Ca2 Hf1 S4 (Pbam, No. 55), S_Ca / ML-HSE06 hybrid DFT (remark: further charges may be stable) / (1−/0) CTL above the VBM 1.36 eV
Ba₀.₅Pb₀.₅Ti₀.₇₅Ge₀.₂₅O₃/SrSnO₃ heterojunction grown on AgSbO₃(001) / an ML model of a dielectric-dependent hybrid+SOC (remark: this method failed a lab check) / conduction band offset ΔE_c (positive if lower in Ba₀.₅Pb₀.₅Ti₀.₇₅Ge₀.₂₅O₃) 0.47 eV
glassy Al₀.₄₈Y₀.₃₁Ta₀.₂₁OxNy (N/(N+O) = 0.36) / ML-r2SCAN meta-GGA (remark: a learned potential made the glass) / formation energy E_f -2.55 eV/atom
Ca1 In2 O9 Rh2 Sc1 (Pna2₁, No. 33) / ML-PBEsol+U (remark: without LO-TO splitting) / highest Γ-point phonon frequency 680 cm⁻¹
Ga3 Nb4 O16 Y1 (R-3m, No. 166) / ML-r2SCAN meta-GGA / directionally averaged lattice thermal conductivity κ_l at 300 K for a monoisotopic composition (Peierls–Boltzmann equation, r2SCAN) 2.86 W/(m·K)
Bi2 Ga2 Tb5 (Cmce, No. 64), (100) slab / ML-r2SCAN meta-GGA / work function Φ 4.21 eV
Mg1 O12 Re2 Sr4 (R-3m, No. 166) / ML-r2SCAN+rVV10 / E_f -2.73 eV/atom
bismuth cobaltate (R-3, No. 148) / ML-r2SCAN+U / estimated energy gap 2.21 eV